Estimated by a model fitted to DFT

Crystal, Space group, System, Theory, Remark, Result
zinc-blende GaSb, F-43m, Te_Sb-H_i complex, ML-HSE06, shallow levels aren't counted, charge transition level (+2/0) below the conduction band minimum 0.71 eV
diamond cubic Si, -, single Ni interstitial paired with Ba substituting for Si at nearest-neighbour distance, estimated HSE06, shallow levels aren't counted, transition level below conduction band (0/-1) 0.09 eV
ferroelectric orthorhombic HfO2, -, substitutional F on the O sublattice paired with Lu at a Hf site, ML-estimated HSE06, shallow levels aren't counted, 0/-2 level below the conduction band minimum 0.46 eV
beta-Ga2O3, C2/m, substitutional Cu on the Ga site next to the Zr_Ga substitutional defect, ML-HSE06, shallow levels aren't counted, transition level below conduction band (+1/0) 2.88 eV
"crystalline InGaZnO4, with Ga and Zn ordered in rows", -, nearest-neighbour configuration of the Be interstitial and a single O vacancy, ML-estimated HSE06, shallow levels aren't counted, distance of the +4/+2 level below the conduction band 1.3 eV
wurtzite BeO, -, one Ge atom in place of a host Be atom and a single Zr atom replacing Be on neighbouring sites, surrogate HSE06, shallow levels aren't counted, +4/+2 transition level relative to the CBM (downward) 6.02 eV
4H-SiC, -, Cu at a site normally held by C and Ga substituting for Si side by side, ML-estimated HSE06, shallow levels aren't counted, CBM-referenced depth of ε(-2/-3) 0.34 eV
ZnTe, F-43m, As_Zn-Si_Zn pair, surrogate HSE06, shallow levels aren't counted, +2/+1 transition level relative to the CBM (downward) 1.75 eV